formula & symmetry & case & method & formation enthalpy [eV] \\
\hline
orthorhombic InAlSe$_3$ & Cmc2$_1$, orthorhombic & neutral selenium vacancy ($\mathrm{V_{Se}}$), in the selenium-rich limit & ML-r²SCAN & 2.47 \\
orthorhombic CaCdSeS & Imma, orthorhombic & neutral calcium vacancy ($\mathrm{V_{Ca}}$), in the calcium-rich limit & ML-r²SCAN & 6.60 \\
hexagonal Mn$_5$Cr$_3$Ge$_2$S$_{20}$ & P6$_3$/mcm, hexagonal & neutral chromium vacancy ($\mathrm{V_{Cr}}$), in the chromium-rich limit & ML-r²SCAN & 4.79 \\
Sc2Pt2In & P4/mbm & neutral Pt vacancy, Pt-rich & ML-r²SCAN & 2.17 \\
hexagonal CsRbSc$_2$O$_4$ & P$\bar{6}$m2, hexagonal & neutral oxygen vacancy ($\mathrm{V_{O}}$), in the oxygen-rich limit & ML-r²SCAN & 6.59 \\
tetragonal Ba$_7$CaTi$_8$O$_{24}$ & I4mm, tetragonal & neutral barium vacancy ($\mathrm{V_{Ba}}$), in the barium-rich limit & ML-r²SCAN & 9.27 \\
hexagonal AgHf$_4$C$_3$ & P6$_3$/mmc, hexagonal & neutral carbon vacancy ($\mathrm{V_{C}}$), in the carbon-rich limit & ML-LDA & 2.66 \\
Cs2ZnTc3Br12Cl4 & P-1 & neutral Cl vacancy, Cl-rich & ML-r2SCAN+rVV10 & 2.49 \\